Compound & Symmetry & Method & Conduction-band effective mass [mₑ] \\
\hline
Cs₆GaPdW₃Se₁₂ & Pnma & ML-DFT-r2SCAN & 8 \\
BaPbZr₂O₆ & R3 & ML-DFT-r2SCAN & 0.9 \\
Fe₂GaBr₈ & Cm & ML-r2SCAN+U+rVV10 & 18 \\
Tl₂ThCl₆ & P2₁/c & ML-r2SCAN+rVV10 & 9 \\